ML-HSE06 + SOC gives GaP0.4375Sb0.5625/GaP0.875Sb0.125 on GaAs(110) (remark: this method failed a lab check) a valence band offset (GaP0.4375Sb0.5625 relative to GaP0.875Sb0.125) of 0.6 eV.

ML-HSE06 + SOC gives the InAs1−xPx (x = 0.375)–AlAs heterointerface on GaSb(001) (remark: this method failed a lab check) a valence band offset (InAs0.625P0.375 relative to AlAs) of 0.1 eV.

ML-HSE06 + SOC gives the CdS0.375Se0.5625Te0.0625–AlAs1−xSbx (x = 0.5) heterointerface on ZnTe(001) (remark: this method failed a lab check) a valence band offset (CdS0.375Se0.5625Te0.0625 relative to AlAs0.5Sb0.5) of -1.0 eV.

ML-HSE06 + SOC gives the InxAl1−xSb (x = 0.25)–In0.8125Al0.1875As0.3125Sb0.6875 heterointerface on InP(001) (remark: this method failed a lab check) a valence band offset (In0.25Al0.75Sb relative to In0.8125Al0.1875As0.3125Sb0.6875) of -0.1 eV.

ML-HSE06 + SOC predicts that the InAs1−xPx (x = 0.75)–InxAl1−xAs (x = 0.75) heterointerface on InP(001) (remark: this method failed a lab check) has a valence band offset (InAs0.25P0.75 relative to In0.75Al0.25As) of -0.2 eV.

ML-HSE06 + SOC gives In0.0625Al0.75Ga0.1875Sb/GaAs0.1875Sb0.8125 on InAs(001) (remark: this method failed a lab check) a valence band offset (In0.0625Al0.75Ga0.1875Sb relative to GaAs0.1875Sb0.8125) of -0.2 eV.

ML-HSE06 + SOC predicts that the Ge–InAs1−xPx (x = 0.5625) heterointerface on GaAs(110) (remark: this method failed a lab check) has a valence band offset (Ge relative to InAs0.4375P0.5625) of 0.5 eV.

ML-HSE06 + SOC predicts that the ZnxMg1−xTe (x = 0.9375)–InxGa1−xSb (x = 0.5) heterointerface on InP(001) (remark: this method failed a lab check) has a valence band offset (Zn0.9375Mg0.0625Te relative to In0.5Ga0.5Sb) of -1.0 eV.

ML-HSE06 + SOC predicts that the Si0.875Ge0.0625Sn0.0625–Si1−xGex (x = 0.6875) heterointerface on Si(001) (remark: this method failed a lab check) has a valence band offset (Si0.875Ge0.0625Sn0.0625 relative to Si0.3125Ge0.6875) of -0.4 eV.

ML-HSE06 + SOC predicts that the ZnxCd1−xSe (x = 0.375)–Cd0.25Mg0.75S0.375Se0.625 heterointerface on GaAs(001) (remark: this method failed a lab check) has a valence band offset (Zn0.375Cd0.625Se relative to Cd0.25Mg0.75S0.375Se0.625) of 0.8 eV.

ML-HSE06 + SOC gives the InxGa1−xAs (x = 0.8125)–In0.125Al0.4375Ga0.4375As heterointerface on InAs0.5P0.5(001) (remark: this method failed a lab check) a valence band offset (In0.8125Ga0.1875As relative to In0.125Al0.4375Ga0.4375As) of 0.0 eV.

ML-HSE06 + SOC gives the AlAs1−xSbx (x = 0.25)–InP heterointerface on GaAs(001) (remark: this method failed a lab check) a valence band offset (AlAs0.75Sb0.25 relative to InP) of 0.3 eV.

ML-HSE06 + SOC gives the Hg0.125Cd0.875S0.5625Te0.4375–InxGa1−xAs (x = 0.5625) heterointerface on InP(001) (remark: this method failed a lab check) a valence band offset (Hg0.125Cd0.875S0.5625Te0.4375 relative to In0.5625Ga0.4375As) of -0.3 eV.

ML-HSE06 + SOC gives the AlAs1−xSbx (x = 0.6875)–InxAl1−xSb (x = 0.125) heterointerface on GaSb(001) (remark: this method failed a lab check) a valence band offset (AlAs0.3125Sb0.6875 relative to In0.125Al0.875Sb) of -0.2 eV.

ML-HSE06 + SOC gives the InxGa1−xAs (x = 0.625)–InxAl1−xAs (x = 0.5) heterointerface on In0.375Al0.625As(001) (remark: this method failed a lab check) a valence band offset (In0.625Ga0.375As relative to In0.5Al0.5As) of 0.3 eV.

ML-HSE06 + SOC gives the In0.125Al0.25Ga0.625N–AlxGa1−xN (x = 0.875) heterointerface on GaN(0001) (remark: this method failed a lab check) a valence band offset (In0.125Al0.25Ga0.625N relative to Al0.875Ga0.125N) of 0.5 eV.

ML-HSE06 + SOC predicts that the GaN–InxAl1−xN (x = 0.1875) heterointerface on In0.125Al0.875N(10−10) (remark: this method failed a lab check) has a valence band offset (GaN relative to In0.1875Al0.8125N) of 0.3 eV.

ML-HSE06 + SOC predicts that the Zn0.875Mg0.125S0.4375Se0.5625–AlxGa1−xP (x = 0.6875) heterointerface on Si0.25Ge0.75(001) (remark: this method failed a lab check) has a valence band offset (Zn0.875Mg0.125S0.4375Se0.5625 relative to Al0.6875Ga0.3125P) of -0.5 eV.

ML-HSE06 + SOC predicts that In0.1875Al0.0625Ga0.75As/In0.1875Al0.8125As0.5P0.5 on GaSb(001) (remark: this method failed a lab check) has a valence band offset (In0.1875Al0.0625Ga0.75As relative to In0.1875Al0.8125As0.5P0.5) of 0.5 eV.

ML-HSE06 + SOC gives the AlxGa1−xAs (x = 0.75)–As1−xGex (x = 0.90625) heterointerface on GaAs(110) (remark: this method failed a lab check) a valence band offset (Al0.75Ga0.25As relative to As0.09375Ge0.90625) of -1.0 eV.

ML-HSE06 + SOC predicts that the In0.25Al0.0625Ga0.6875As0.5P0.5–InxGa1−xP (x = 0.375) heterointerface on GaAs(001) (remark: this method failed a lab check) has a valence band offset (In0.25Al0.0625Ga0.6875As0.5P0.5 relative to In0.375Ga0.625P) of 0.2 eV.

ML-HSE06 + SOC gives the AlAs1−xPx (x = 0.5)–AlxGa1−xP (x = 0.375) heterointerface on In0.375Al0.625As(001) (remark: this method failed a lab check) a valence band offset (AlAs0.5P0.5 relative to Al0.375Ga0.625P) of -0.2 eV.

ML-HSE06 + SOC gives the AlAs1−xSbx (x = 0.375)–InxGa1−xAs (x = 0.75) heterointerface on GaSb(001) (remark: this method failed a lab check) a valence band offset (AlAs0.625Sb0.375 relative to In0.75Ga0.25As) of -0.1 eV.

ML-HSE06 + SOC predicts that In0.3125Ga0.6875P0.1875Sb0.8125/GaSb on GaP0.125Sb0.875(110) (remark: this method failed a lab check) has a valence band offset (In0.3125Ga0.6875P0.1875Sb0.8125 relative to GaSb) of -0.1 eV.